Machine-learning estimates for materials that may not exist (not calculations):

Within ML-r2SCAN meta-GGA, the (0001) surface of RbMnF3 (space group P63/mmc) is found to have an ionization potential of 3.98 eV.
Within ML-r2SCAN with HSE06 band edges, a Mg atom occupying an Y lattice site (Mg(Y)) in YSF (space group P4/nmm) (remark: further charges may be stable) is found to have a transition level above valence band (0/-1) of 0.41 eV.
A (103)-oriented surface of CsTlSeO4 (space group I-4) was studied in ML-r2SCAN+rVV10, where its ionization potential equals 6.18 eV.
Within ML-r2SCAN+rVV10, a (114)-oriented surface of Zn7In5Ga15S34 (space group I41md) is found to have a surface energy of 0.59 J/m².
ZrTaAlCo (space group Pm) was studied in ML-r2SCAN meta-GGA, where its bulk modulus equals 151 GPa.
R-3c Al2O3(0001) on Fm-3m Cs2ZrCl6(111) was studied in ML-r2SCAN+rVV10 (remark: this method failed a lab check), where its work of separation equals 0.47 J/m².
Within ML-r2SCAN with HSE06 band edges, a P-on-Mg antisite (P(Mg)) in MgP2O6 (space group Pbcn) (remark: further charges may be stable) is found to have a transition level above valence band (0/-1) of 5.64 eV.
Within ML-HSE06 hybrid DFT, Mn2HfWO8 (space group Cmmm) is found to have an estimated band gap of 2.41 eV.
Within ML-r2SCAN meta-GGA, Pd5AuH2 (space group P-3m1) is found to have an estimated band gap of 0.00 eV.
Within ML-DFT (PBEsol), TaV8Ge2B4 (space group Immm) is found to have a resistivity at 300 K of 35.9 μΩ cm.
Within ML-r2SCAN+rVV10, amorphous In0.53Ba0.47O1.265 (remark: a learned potential made the glass) is found to have a density of 6.04 g/cm³.
Within ML-r2SCAN meta-GGA, amorphous Co0.67Ga0.11Ge0.22 (remark: a learned potential made the glass) is found to have a density of 8.59 g/cm³.